Learned estimates of DFT results for known or invented materials (not first-principles results):

tetragonal Sr₃OsO₇ (space group P4/mbm)
functional: ML-r²SCAN+U
remark: without LO-TO splitting
maximum zone-center phonon frequency (no LO-TO splitting): 819 cm⁻¹